These calculated values have been blurred a little, so none is exact

approximate HSE06 run on monoclinic HfO2 [P21/c], Ba on Hf's site next to Ba on Hf's site (remark: Ba_Hf–Ba_Hf(-2) has rearranged away from the named sites) finished: transition level above valence band (0/-2) = 1.6 eV
approximate HSE06 run on alpha-quartz SiO2, Vac_{O}-Hf_{Si} finished: transition level above valence band (0/-1) = 7.03 eV
approximate HSE06 run on baddeleyite (ZrO2), In_{Zr} center (remark: the host may rearrange around In_Zr(+1)) finished: transition level above valence band (+1/0) = 0.4 eV
approximate HSE06 run on 4H-SiC, F_{i}-B_{Si} (remark: B_Si–F_i can rearrange into a lower defect) finished: transition level above valence band (0/-2) = 2.11 eV
approximate HSE06 run on wurtzite GaN [P6_3mc, No. 186], Zn_{Ga}-C_{Ga} finished: transition level above valence band (+1/0) = 1.03 eV
approximate HSE06 run on c-In2O3, Ti_{In}-Si_{In} finished: transition level above valence band (+3/+2) = 0.27 eV
approximate HSE06 run on wurtzite AlN [P6_3mc, No. 186], Vac_{N}-Be_{Al} finished: transition level above valence band (+2/+1) = 1.46 eV
approximate HSE06 run on C [Fd-3m], Mg on C's site next to Mg on C's site (remark: Mg_C–Mg_C(+2) is lower with its parts further apart; Mg_C–Mg_C(+2) may not be converged; a lower state of Mg_C–Mg_C(+2) may be missing) finished: transition level above valence band (+2/-2) = 1.27 eV
approximate HSE06 run on β-Si3N4, C_{Si}-C_{Si} (remark: C_Si–C_Si(-4) may not be converged) finished: transition level above valence band (-2/-4) = 4.87 eV
approximate HSE06 run on beta-Ga2O3, Ti_{Ga}-Ge_{Ga} finished: transition level above valence band (+2/+1) = 3.03 eV
approximate HSE06 run on rocksalt MgO, Sc_{Mg} center finished: transition level above valence band (+1/0) = 5.76 eV
approximate HSE06 run on θ-Al2O3 [C2/m], Si on Al's site next to a vacancy of O (remark: Si_Al–v_O(+3) has rearranged away from the named sites) finished: transition level above valence band (+3/+1) = 3.21 eV
approximate HSE06 run on BN [F-43m, No. 216], Vac_{N}-Si_{B} finished: transition level above valence band (+1/0) = 3.29 eV
approximate HSE06 run on c-Si, Sb_{Si}-Au_{Si} (remark: at or just beyond a band edge in HSE06) finished: transition level above valence band (-1/-2) = 1.18 eV
approximate HSE06 run on hexagonal La2O3, Zr_{La}-Al_{La} (remark: the host may rearrange around Al_La–Zr_La(+2)) finished: transition level above valence band (+2/+1) = 0.73 eV
approximate HSE06 run on HfSiO4 [I41/amd], Si on Hf's site next to Si on Hf's site (remark: Si_Hf–Si_Hf(+4) may not be converged) finished: transition level above valence band (+4/+3) = -0.27 eV